Q: What does ML-r²SCAN give for a single strontium impurity atom in hexagonal Ag (P6₃/mmc, #194)?
A: The enthalpy of solution from the pure element is 0.11 eV.

Q: What does ML-r²SCAN give for a single cobalt impurity atom in fcc Cu?
A: The enthalpy of solution from the pure element is 0.53 eV.